AsOCl3 (space group I4_1md) was studied in ML-r2SCAN+rVV10, where its mean acoustic wave velocity equals 1.81 km s⁻¹.
Within ML-r2SCAN with HSE06 band edges, Cl substituting for O in carlfriesite (CaTe3O8) (in the growth that favours it most) (remark: further charges may be stable) is found to have an E_form at the VBM (q = +1) of 0.08 eV.